ML estimates for known or invented materials (not calculations)

Q: What does ML-r2SCAN give for Ba4Zn3Si in Pmm2?
A: The R at the reflectance dip is 38.7 %.

Task: estimate the ML-r²SCAN+rVV10 result for orthorhombic YLa$_{3}$Se$_{4}$ in Cmmm.
Answer: R at the reflectance dip 9.4 %